Values estimated by a neural network for known or invented materials

ML-DFT-HSE06 run on Al2MoO6 (P42/mnm), Rh on Al's site (remark: further charges may be stable) finished: charge-state transition level (0/−1) referenced to the VBM = 2.0 eV
ML-rev-vdW-DF2 run on yttrium barium sulfide Y₂BaS (R3m, No. 160) finished: formation energy from the elements = -1.0 eV atom⁻¹
ML-DFT-r2SCAN run on Zn₁₅Ge₅Ir₈Rh₁₂ (R3̄c, No. 167) finished: estimated VBM–CBM gap = 0.0 eV
ML-r2SCAN+rVV10 run on amorphous C94H6 at 2.854 g/cm³ (remark: a learned potential made the glass) finished: formation energy = 0.6 eV atom⁻¹
ML-r2SCAN+rVV10 run on BL NiBr₂ (remark: this method failed a lab check) finished: work of separation W_sep = 0.22 J m⁻²
ML-r2SCAN+rVV10 with HSE06 band edges run on film of D022 NbGa₃(101) on trigonal GaPO₄(0001) (remark: this method failed a lab check) finished: Schottky barrier to the conduction band = 2.3 eV
ML-r2SCAN+rVV10 with HSE06 band edges run on lead molybdenum oxide PbMo₂O₈ (P3̄1c, No. 163), fluorine-on-oxygen substitution (remark: further charges may be stable) finished: charge-state transition level (+1/0) referenced to the VBM = 2.9 eV
ML-r2SCAN+rVV10 with HSE06 band edges run on mercury zinc sulfide Hg₃ZnS₄ (P4̄3m, No. 215), aluminum-on-zinc substitution (remark: further charges may be stable) finished: charge-state transition level (+1/0) referenced to the VBM = 1.0 eV
ML-r2SCAN+rVV10 run on Tl(0001)/monoclinic tungsten trioxide-type WO₃(1̄01) stack (remark: this method failed a lab check) finished: W_sep = 0.6 J m⁻²
ML-r2SCAN with HSE06 band edges run on Lu2PoBi8O18 (Pc), Zn on Bi's site (remark: further charges may be stable) finished: charge-state transition level (+1/0) referenced to the VBM = 0.6 eV
ML-r2SCAN+rVV10 on a learned potential's paths run on Ba₁₆YCuTe₆S₁₂ (P2₁/c, No. 14), copper vacancy migration, ion charge: 1, path: the easiest finished: Em = 1.5 eV
ML-r2SCAN with HSE06 band edges run on K6Si2O7 (P21/c), N on O's site (remark: further charges may be stable) finished: charge-state transition level (0/−1) referenced to the VBM = 2.8 eV
ML-DFT-r2SCAN run on lithium tantalum niobium nitride LiTaNb₂N₄ (Pnn2, No. 34), (010) surface finished: surface energy per unit area = 2.4 J m⁻²
ML-DFT-HSE06 run on VO₂Br (Pnma, No. 62) finished: estimated VBM–CBM gap = 2.3 eV
an ML model of a dielectric-dependent hybrid + SOC run on CaZrO₃/NaSbO₃ heterojunction on a (001) AgNbO₃ substrate (remark: this method failed a lab check) finished: barrier height for holes going from CaZrO₃ to NaSbO₃ = 0.4 eV
ML-r2SCAN+rVV10 run on C₁₂H₁₄N₂O₃S₃ (P1̄, No. 2) finished: effective mass of holes = 8 m_e